Surrogate-model predictions

We ran ML-estimated r2SCAN+rVV10 on a tetragonal CrO$_2$(101)/TiO$_2$(100) (P4$_2$/mnm) stack (remark: this method failed a lab check: work of separation) and found that its interfacial work of separation is 0.48 J/m2.
We ran ML-estimated r2SCAN+rVV10 on a tetragonal Cs$_2$HgO$_2$(110)/tetragonal HfO$_2$(101) stack and found that its interfacial work of separation is 0.88 J/m2.